Estimated by a model fitted to DFT

{"compound": "NbC(100) [Fm3̄m] on top of MoS₂(0001) [R3m]", "method": "estimated r2SCAN+rVV10", "remark": "this method failed a lab check: work of separation", "work of separation (WoS) [J/m^2]": 0.7}
{"compound": "YAlO₃(001) [Pnma] on top of InP(110) [F4̄3m]", "method": "estimated r2SCAN+rVV10", "work of separation (WoS) [J/m^2]": 0.87}